Compound; Functional; n-type barrier height [eV]
interface between Sb (0001) and LiYF4 (112) (scheelite structure); ML-r²SCAN+rVV10 with HSE06 band edges; 4.32